# Approximate values from a learned model for known or invented materials

According to ML-r2SCAN meta-GGA, triclinic Ti2Nb4Zn3Ni6 [P1, triclinic] has a mean sound velocity vm of 3.17 km s⁻¹.